Mo3Sn on amorphous HfSiO4 was studied in ML-DFT-r2SCAN (remark: a learned potential made the glass; this method failed a lab check), where its effective metal work function equals 4.4 eV.

The (113) facet of Ce₂Rh₄Ni₂B (cerium rhodium nickel boride) in No. 123 was studied in ML-DFT-r2SCAN, where its γ_surf equals 1.8 J/m^2.

Within ML-r2SCAN+rVV10, TlHg3Cd3SnAs3Se12 in R3 (temperature: 300) is found to have a Tr(κ_L)/3 of the isotopically pure material at 300 K (BTE, r2SCAN functional) of 0.25 W/(m·K).

Within an ML model of the study of a defect (r2SCAN, against HSE06's band edges, with one trapped carrier's self-interaction removed), a substitutional Be impurity at the Al site in dialuminium titanium pentaoxide in No. 62 (remark: further charges may be stable) is found to have an energy of formation of the defect with the Fermi energy at the gap centre, in the growth limit that favours it of 1.2 eV.